{"formula": "Ba2LaFe3O9", "sg": "P4/mmm", "case": "(001) surface", "xc": "ML-r2SCAN meta-GGA", "work function [eV]": 3.76}
{"formula": "amorphous Nb58Y42 oxide", "xc": "ML-r²SCAN+rVV10", "remark": "a learned potential made the glass", "density [g/cm³]": 4.97}